Estimated by a model fitted to DFT

According to ML-predicted r2SCAN+rVV10, Fm$\bar{3}$m Pb (100) with a Pm$\bar{3}$m SrMg (110) overlayer has a work of separation W$_{sep}$ of 1.26 J/m².
At the ML-predicted r2SCAN+rVV10 level, I4$_1$/a HfGeO$_4$ (001) with a P4$_2$/nmc HfO$_2$ (001) overlayer shows a work of separation W$_{sep}$ of 2.27 J/m².
According to ML-predicted r2SCAN+rVV10, P4$_2$/mnm CoF$_2$ (110) with a Fm$\bar{3}$m TiN (100) overlayer (remark: this method failed a lab check: work of separation) has a work of separation W$_{sep}$ of 1.35 J/m².
According to ML-predicted r2SCAN+rVV10, Cc Ga$_2$Se$_3$ (010) with a Pnnm Ti$_2$Se (110) overlayer (remark: this method failed a lab check: work of separation) has a work of separation W$_{sep}$ of 2.42 J/m².
At the ML-predicted r2SCAN+rVV10 level, Pm$\bar{3}$m KZnF$_3$ (110) with a P2$_1$/m ZrTe$_3$ (10$\bar{1}$) overlayer (remark: this method failed a lab check: work of separation) shows a work of separation W$_{sep}$ of 0.46 J/m².
At the ML-predicted r2SCAN+rVV10 level, Pnma PdGe (111) with a P6$_3$/mmc Lu (10$\bar{1}$1) overlayer shows a work of separation W$_{sep}$ of 3.93 J/m².
According to ML-predicted r2SCAN+rVV10, C2/m As$_2$Te$_3$ (201) with a P4/mbm Hf$_3$Si$_2$ (100) overlayer (remark: this method failed a lab check: work of separation) has a work of separation W$_{sep}$ of 2.36 J/m².
According to ML-predicted r2SCAN+rVV10, Pt3Sn(111) on W-ended WC(0001) (tungsten carbide structure) (remark: this method has passed no lab check, and failed one on pairs that react) has a work of separation W$_{sep}$ of 4.8 J/m².